monoclinic K3BaCaCuSi3Sn2 (space group P21/c, #14) by ML-r²SCAN -> magnetisation 0.01 T